Surrogate-model predictions

{"formula": "Pnnm FeSe2(101) on P21/c As2Se3(010)", "xc": "ML-r2SCAN+rVV10", "interface separation energy [J m-2]": 0.4}
{"formula": "cubic GaP(111)A/trigonal CaMg2Sb2(0001)", "xc": "ML-r2SCAN+rVV10", "interface separation energy [J m-2]": 1.1}
{"formula": "TiAl(101)/wolframite-structured MgWO4(010)", "xc": "ML-r2SCAN+rVV10", "remark": "this method failed a lab check: a work of adhesion's change between two substrates", "work of interfacial separation per unit area [J m-2]": 1.4}
{"formula": "I4/m Nb5Se4(110) on P63/m Nb3Se4(11-20)", "xc": "ML-r2SCAN+rVV10", "interface separation energy [J m-2]": 0.6}
{"formula": "hexagonal BaAg5(11-21)/orthorhombic Nb2B3(010)", "xc": "ML-r2SCAN+rVV10", "interface separation energy [J m-2]": 2.4}
{"formula": "cubic CaSe(100)/cubic SiC2N4(100)", "xc": "ML-r2SCAN+rVV10", "interface separation energy [J m-2]": 0.8}
{"formula": "orthorhombic Ag2SO4(011)/cubic Cs2PbCl6(110)", "xc": "ML-r2SCAN+rVV10", "interface separation energy [J m-2]": 0.3}
{"formula": "Fd-3m LaRh2(111) on P63/mmc Co(0001)", "xc": "ML-r2SCAN+rVV10", "interface separation energy [J m-2]": 2.8}
{"formula": "cubic ThN(100)/cubic Ta3Al2C(100)", "xc": "ML-r2SCAN+rVV10", "interface separation energy [J m-2]": 2.8}
{"formula": "tetragonal Mo3B2(110)/orthorhombic RuAs2(001)", "xc": "ML-r2SCAN+rVV10", "remark": "this method failed a lab check: work of separation", "interface separation energy [J m-2]": 3.7}
{"formula": "fcc Cu(100)/α-Cr2O3(0001)", "xc": "ML-r2SCAN+rVV10", "remark": "this method failed a lab check: work of separation", "interface separation energy [J m-2]": 1.8}
{"formula": "hexagonal Si3N4(10-10)/rhombohedral TlBiTe2(0001)", "xc": "ML-r2SCAN+rVV10", "interface separation energy [J m-2]": 0.6}
{"formula": "cubic YMg(110)/cubic Cu3Au(110)", "xc": "ML-r2SCAN+rVV10", "interface separation energy [J m-2]": 3.2}
{"formula": "bcc K(100)/FeB-type ZrGe(010)", "xc": "ML-r2SCAN+rVV10", "interface separation energy [J m-2]": 0.9}
{"formula": "tetragonal TiAl3(001)/cubic HfW2(100)", "xc": "ML-r2SCAN+rVV10", "interface separation energy [J m-2]": 4.9}
{"formula": "Al(111) on Ta2O5(110) (B-type pentoxide structure)", "xc": "ML-r2SCAN+rVV10", "remark": "this method failed a lab check: a work of adhesion's change between two substrates", "work of interfacial separation per unit area [J m-2]": 1.2}
{"formula": "η′-Cu6Sn5(001)/cubic LiCl(100)", "xc": "ML-r2SCAN+rVV10", "remark": "this method failed a lab check: work of separation", "interface separation energy [J m-2]": 0.4}
{"formula": "P4/mmm MnIr(112) on Cmcm Nb2B3(010)", "xc": "ML-r2SCAN+rVV10", "interface separation energy [J m-2]": 4.2}
{"formula": "orthorhombic Ag2SO4(011)/perovskite CaSnO3(100)", "xc": "ML-r2SCAN+rVV10", "interface separation energy [J m-2]": 1.2}
{"formula": "hexagonal Nb2AlC(0001)/monoclinic Sr2B2O5(001)", "xc": "ML-r2SCAN+rVV10", "remark": "this method failed a lab check: work of separation", "interface separation energy [J m-2]": 1.3}
{"formula": "I41/amd Mo2N(001) on Pm-3m LiTl(100)", "xc": "ML-r2SCAN+rVV10", "interface separation energy [J m-2]": 1.9}
{"formula": "cubic Sc3InN(111)/L12 VIr3(111)", "xc": "ML-r2SCAN+rVV10", "interface separation energy [J m-2]": 4.5}
{"formula": "Pnma HfSi(110) on P63/mmc Er(0001)", "xc": "ML-r2SCAN+rVV10", "interface separation energy [J m-2]": 2.8}
{"formula": "δ-Ni2Si(001)/cubic YPd3(111)", "xc": "ML-r2SCAN+rVV10", "interface separation energy [J m-2]": 3.5}